However they are worded, all statements below give machine-learned estimates of the named method's results, not calculations or measurements. Some random noise has been added.

With the estimated HSE06 functional, the pair binding energy for the nearest-neighbour pair of the Ru-on-Si substitution and vanadium at a site normally held by Si in SiGe (F-43m) (remark: all defects neutral) works out to 1.3 eV.
For the segregation energy per atom (most stable interface position minus a position inside the semiconductor) of the Au_i defect placed at the Hf5Si3-on-Si(111) interface (remark: an idealized interface), estimated r2SCAN yields about -1.6 eV.
Turning to the Cu(111)/TaN(11-20) (ε-TaN structure) interface after the addition of Mn at a coverage of 2/3 ML (remark: not checked against measurements), the estimated r2SCAN relaxed work of separation (impurity left on the energetically preferred surface) amounts to 3.10 J/m².
The estimated HSE06 functional places the pair binding energy (neutral charge states, negative if unbound) for a complex of the Li_Ge substitutional defect and Ga substituting for Si at nearest-neighbour separation in SiGe at about 0.9 eV.
In this work, the complex binding energy (sum of the two neutral formation energies minus that of the neutral pair) for a complex of an extra S atom between lattice sites and Ba occupying one Ga site at nearest-neighbour separation in wurtzite GaN at the estimated HSE06 level is 1.1 eV.
The estimated HSE06 prediction for the defect binding energy (pair and separate parts all uncharged, positive means bound) of La occupying one Si site directly beside substitutional C on the Ge site in SiGe is 1.7 eV.
Estimated HSE06 | the nearest-neighbour configuration of the Ta_i defect and a single C atom replacing Ge in germanium | binding energy (drop in energy from two distant neutral defects to one neutral pair) | about 1.83 eV
For an extra Pt atom between lattice sites sitting between the Ta2AlC film and the Si(111) surface (remark: an idealized interface), estimated r2SCAN gives the minimum segregation energy (interface minus semiconductor interior, at the most favourable site) as -2.6 eV.
For the Ru(0001)/rock salt-type MgO(110) boundary decorated with 7.2e14 O atoms per square centimetre (remark: this method failed a lab check: a work of adhesion's change between two substrates), the relaxed work of separation (impurity left on the energetically preferred surface) at the estimated r2SCAN+rVV10 level of theory is 1.4 J/m².
[estimated r2SCAN] The relaxed work of adhesion for the NiAl(110)-on-MgF2(100) (rutile structure) interface carrying Mn at a dose of 3.6e14 cm^-2 (remark: not checked against measurements) is 0.31 J/m2.
In the case of Au(001) on IrSi(011) (MnP structure) with 9.4e14 atoms/cm² of H between them (remark: this method has passed no lab check, and failed one on pairs that react), the relaxed work of separation (impurity left on the energetically preferred surface) from estimated r2SCAN+rVV10 is about 1.6 J/m².
